These calculated values have been blurred a little, so none is exact.

We report the approximate HSE06 with spin–orbit coupling change in n-type Schottky barrier height for the Si/amorphous Ti0.50Si0.50 interface (sample 15) with In in place of Si at site 4 of layer 2 (neighboring atoms: 1 Ti and 4 Si) as about 0.18 eV.
For sample 14 of the contact of amorphous Ti0.50Si0.50 on silicon with Si replaced by Se at plane 2, site 1 (4 Si neighbours), we find the approximate r²SCAN (VASP, unrelaxed, k points: 4) change in n-type Schottky barrier height to be -0.2 eV.
As for substitutional P on Si site 1 (4 Si neighbors) in layer 3 of the a-Ti0.50(Si,Ge)0.50/Si0.5Ge0.5 contact (sample 23), the change in n-type Schottky barrier height with approximate r²SCAN (Ansatz, on VASP's structure) comes out at -0.70 eV.
For a system consisting of sample 23 of the contact of amorphous Ti0.50Si0.50 on silicon with Si replaced by As at plane 5, site 1 (4 Si neighbours), the approximate r²SCAN (VASP, relaxed) change in n-type Schottky barrier height is about -0.95 eV.
For reference, the approximate r²SCAN (Ansatz, unrelaxed, k points: 4) change in n-type Schottky barrier height for sample 4 of the contact of amorphous Ni0.50Si0.50 on silicon with Si replaced by Ga at plane 2, site 3 (4 Si neighbours) is 0.26 eV.
The change in n-type Schottky barrier height that approximate r²SCAN (VASP, unrelaxed) assigns to In for Ge in plane 1 (site 7, with 3 Ti, 2 Ge and 1 Si as neighbours) at a contact of amorphous Ti0.50(Si,Ge)0.50 on Si0.5Ge0.5, wide sample 3 is about 0.07 eV.
The approximate HSE06 with spin–orbit coupling prediction for the change in n-type Schottky barrier height of As for Si in plane 2 (site 4, with 1 Ni, 2 Ge and 2 Si as neighbours) at a contact of amorphous Ni0.50(Si,Ge)0.50 on Si0.5Ge0.5, sample 4 is -0.11 eV.
In the case of the selenium atom replacing silicon at film site 1, with 2 titanium and 4 silicon neighbours, in wide sample 2 of an amorphous Ti0.50Si0.50 contact to silicon, the change in n-type Schottky barrier height from approximate HSE06 with spin–orbit coupling is 0.07 eV.
We consider the Ga-for-Si substitution at plane 5, site 3 (4-fold coordinated by Si) in wide sample 3 of the a-Ti0.50Si0.50-on-Si contact, for which the approximate HSE06 (Ansatz, unrelaxed, k points: 2) change in n-type Schottky barrier height is about 0.51 eV.
[approximate r²SCAN (VASP, relaxed)] The change in n-type Schottky barrier height for the B-for-Ge substitution at plane 2, site 5 (3 Ge + 1 Si coordination) in wide sample 9 of the a-Ti0.50(Si,Ge)0.50-on-Si0.5Ge0.5 contact is 0.14 eV.
When the Si/amorphous Ti0.50Si0.50 interface (sample 23) with In in place of Si at site 4 of layer 3 (neighboring atoms: 1 Ti and 4 Si) is treated with approximate HSE06 with spin–orbit coupling, the change in n-type Schottky barrier height is about 0.4 eV.
Next is silicon contacted by amorphous Ti0.50Si0.50 (wide sample 9) with the Si atom at site 5 of plane 1 (first neighbours: 2 Ti, 3 Si) replaced by Ga, where approximate r²SCAN (VASP, unrelaxed) puts the change in n-type Schottky barrier height at 0.0 eV.
With the approximate HSE06 with spin–orbit coupling functional, the change in n-type Schottky barrier height for P for Si in plane 1 (site 1, with 2 Ti, 1 Ge and 3 Si as neighbours) at a contact of amorphous Ti0.50(Si,Ge)0.50 on Si0.5Ge0.5, sample 4 works out to about -0.22 eV.
For the change in n-type Schottky barrier height of the Si/amorphous Ti0.33Si0.67 interface (sample 1) with Se in place of Si at site 1 of layer 1 (neighboring atoms: 2 Ti and 3 Si), approximate r²SCAN (VASP, relaxed) yields -0.2 eV.
We report the approximate HSE06 with spin–orbit coupling change in n-type Schottky barrier height for the B-doped a-Ti0.33(Si,Ge)0.67/Si0.5Ge0.5 junction (dopant in place of Ge at film site 1, adjacent to 1 Ti and 4 Ge, sample 2) as about 0.18 eV.
The table lists the approximate HSE06 with spin–orbit coupling change in n-type Schottky barrier height for interstitial B in the amorphous film of an a-Ti0.50(Si,Ge)0.50/Si0.5Ge0.5 contact (site 3, 1 Ti, 2 Ge and 1 Si neighbors, sample 4) as about 0.3 eV.
